Surrogate-model predictions

| compound | case | method | energy lowering upon pairing, B_Si(-1) + Be_C(+1) → B_Si–Be_C(0) [eV] |
|---|---|---|---|
| 3C-SiC | B_Si-Be_C pair | ML-HSE06 | 2.1 |